Surrogate-model predictions

| compound | functional | remark | result |
|---|---|---|---|
| Ti₃AlN(110) [Pm-3m]/Cr₃C₂(001) [Pnma] | ML-predicted r2SCAN+rVV10 | - | ideal work of separation (W_sep) 4.99 J/m2 |
| Pm-3m ScPd3(110) on Pnma FeB(001) | ML-predicted r2SCAN+rVV10 | - | ideal work of separation (W_sep) 3.25 J/m2 |
| SiO₂(001) [I-42d]/Na₂Se(110) [Fm-3m] | ML-predicted r2SCAN+rVV10 | - | ideal work of separation (W_sep) 1.35 J/m2 |
| Pm-3n V3Si(100) on P-6m2 WC(10-10) | ML-predicted r2SCAN+rVV10 | - | ideal work of separation (W_sep) 4.97 J/m2 |
| PdCoO₂(0001) [R-3m]/ZnSnAs₂(110) [I-42d] | ML-predicted r2SCAN+rVV10 | this method failed a lab check: work of separation | ideal work of separation (W_sep) 3.08 J/m2 |
| PtSi(101) [Pnma]/Mg₂Sn(111) [Fm-3m] | ML-predicted r2SCAN+rVV10 | this method failed a lab check: work of separation | ideal work of separation (W_sep) 1.74 J/m2 |
| Ti₃O(10-10) [P-31c]/RuAl₂(001) [Fddd] | ML-predicted r2SCAN+rVV10 | this method failed a lab check: work of separation | ideal work of separation (W_sep) 3.05 J/m2 |
| MoSi₂(001) [I4/mmm]/MgO(100) [Fm-3m] | ML-predicted r2SCAN+rVV10 | this method failed a lab check: work of separation | ideal work of separation (W_sep) 0.81 J/m2 |
| P63/mmc Hf3Al3C5(0001) on Pbcm PbO(100) | ML-predicted r2SCAN+rVV10 | this method failed a lab check: work of separation | ideal work of separation (W_sep) 0.76 J/m2 |
| HoTl(100) [Pm-3m]/Nb₅Te₄(110) [I4/m] | ML-predicted r2SCAN+rVV10 | - | ideal work of separation (W_sep) 1.84 J/m2 |
| ZnF₂(100) [P4₂/mnm]/SiC₂N₄(100) [Pn-3m] | ML-predicted r2SCAN+rVV10 | - | ideal work of separation (W_sep) 1.28 J/m2 |
| Pm-3n V3Sn(100) on P63/mmc AuSn(10-11) | ML-predicted r2SCAN+rVV10 | - | ideal work of separation (W_sep) 2.64 J/m2 |
| WS₂(0001) [P6₃/mmc]/LaGaO₃(110) [Pnma] | ML-predicted r2SCAN+rVV10 | - | ideal work of separation (W_sep) 0.35 J/m2 |
| NbSb₂(001) [C2/m]/La₂O₃(0001) [P-3m1] | ML-predicted r2SCAN+rVV10 | this method failed a lab check: work of separation | ideal work of separation (W_sep) 1.67 J/m2 |
| Fm-3m Pd(110) on Pm-3m TiRu(110) | ML-predicted r2SCAN+rVV10 | - | ideal work of separation (W_sep) 4.77 J/m2 |
| NbIr₃(110) [Pm-3m]/ZnS(100) [F-43m] | ML-predicted r2SCAN+rVV10 | this method failed a lab check: work of separation | ideal work of separation (W_sep) 2.47 J/m2 |
| Sc(0001) in contact with IrO₂(101) | ML-predicted r2SCAN+rVV10 | this method has passed no lab check, and failed one on pairs that react | separation work 6.74 J/m2 |
| HfO₂(100) [P4₂/nmc]/ScNiBi(110) [F-43m] | ML-predicted r2SCAN+rVV10 | - | ideal work of separation (W_sep) 1.79 J/m2 |
| Si₃Ge(110) [P-4m2] [diamond structure (100)]/SnO(001) [P4/nmm] | ML-predicted r2SCAN+rVV10 | - | ideal work of separation (W_sep) 0.96 J/m2 |
| C2/m TaSb2(10-1) on Pm-3m LuMg(111) | ML-predicted r2SCAN+rVV10 | - | ideal work of separation (W_sep) 2.4 J/m2 |
| C2/c Pd5B2(100) on Fm-3m DyH2(110) | ML-predicted r2SCAN+rVV10 | - | ideal work of separation (W_sep) 2.93 J/m2 |
| WN(10-12) [P-6m2]/NiSb(10-11) [P6₃/mmc] | ML-predicted r2SCAN+rVV10 | - | ideal work of separation (W_sep) 3.42 J/m2 |
| Pmmn CuTe(001) on Fd-3m Ge(100) | ML-predicted r2SCAN+rVV10 | this method failed a lab check: work of separation | ideal work of separation (W_sep) 0.63 J/m2 |
| Ca₃SiO(001) [Pnma]/RuTe₂(110) [Pa-3] | ML-predicted r2SCAN+rVV10 | - | ideal work of separation (W_sep) 1.65 J/m2 |